Estimated by a model fitted to DFT

compound, symmetry, case, functional, remark, result
silicon, -, Nb interstitial with charge +1, ML-HSE06, -, long-range migration barrier 2.04 eV
hafnon (HfSiO4), -, Mo_Si-Sn_Hf complex, ML-predicted HSE06, -, binding energy (positive if they attract) (Mo_Si(-1) + Sn_Hf(-2) → Mo_Si–Sn_Hf(-3)) 0.15 eV
baddeleyite (ZrO2), -, Ge substituting for Zr in the first coordination shell of As on the O sublattice, ML-predicted HSE06, -, energy released by the reaction As_O(-1) + Ge_Zr(0) → As_O–Ge_Zr(-1) 1.47 eV
wurtzite aluminum nitride, P6_3mc, interstitial N complexed with vanadium at an interstitial site, surrogate HSE, -, binding energy of the complex for N_i⁻¹ + vanadium_i⁺² ⇌ (N_i–vanadium_i)⁺¹ (positive means attraction) 2.88 eV
zircon-type ZrSiO4, -, nearest-neighbor pair of a Cl atom at an interstitial site and B on the Zr site, estimated HSE06, -, binding energy of the -3 complex 0.79 eV
TaC, -, "Ni_Ta–V_Ta pair, rock-salt", ML-predicted r2SCAN, -, rate-limiting migration barrier 4.04 eV
wurtzite GaN, -, Ca_Ga-Si_N complex, ML-predicted HSE06, -, fixed-charge binding energy for Ca_Ga(-1) + Si_N(-1) → Ca_Ga–Si_N(-2) -0.91 eV
zinc-blende InP, -, K on In's site next to P on In's site, ML-predicted HSE06, shallow levels aren't counted, ε(+1/0) referenced to the valence band edge 0.27 eV